Properties predicted by machine learning (not simulated directly)

## Mg(0001) [P6_3/mmc] with a TaSi2(10-10) [P6_422] overlayer
ML-r2SCAN+rVV10 results
remark: this method failed a lab check
work of separation: 2.2 J/m²